Properties predicted by machine learning (not calculations).

When Al0.25Ga0.75As/Al0.75Ga0.25As on ZnSe(001) is calculated with ML-HSE06+SOC (remark: this method failed a lab check), the VBO (first layer − the second layer) is 0.29 eV.
We ran ML-HSE on Sr₂CoSe₃O₉ (001) in P1̄ (from the bulk band edges) and found that its ionization energy is 6.60 eV.
When chalcopyrite CuBS₂(110) on top of tetragonal KrF₂(112), fit 2 is calculated with ML-r2SCAN+rVV10 with HSE06 band edges, the VBO (film − the substrate) is 2.22 eV.
When Ta₃SrS₆ (411) in I4̄3d is calculated with ML-r²SCAN, the work function φ is 4.11 eV.
When a LaZn₄ contact on β-Ga₂O₃(001) is calculated with ML-r2SCAN with HSE06 band edges (remark: this method failed a lab check), the n-type SBH is 0.01 eV.
When the Vac_La (q = 0) defect in LaLi₃N₂ in I4̄2d (La-rich) is calculated with ML-r²SCAN, the formation energy is 5.96 eV.
We ran ML-r²SCAN on BaRh₂S₄O₁₂ in Cm and found that its hole effective mass mh* is 4.8 m0.
We ran ML-r2SCAN+U on Ni₅In₃Cs₃B₂F₂₈ in Pnnm and found that its effective mass of electrons is 1.14 m0.
We ran an ML model of a dielectric-dependent hybrid+SOC on the KTaO₃–PbZrO₃ heterointerface, pseudomorphic on NdScO₃(001) (remark: this method failed a lab check) and found that its CBO (second layer − the first layer) is 0.51 eV.
We ran ML-r²SCAN on NaLi5Br6 in C2/m and found that its ε∞ (r2SCAN) is 3.16.
When BaGa2Se4 in Cccm is calculated with ML-r2SCAN+rVV10, the hole effective mass mh* is 0.93 m0.
When Hf2Cu on c-BN(001) is calculated with ML-r²SCAN, the interfacial energy σ is 2.35 J m-2.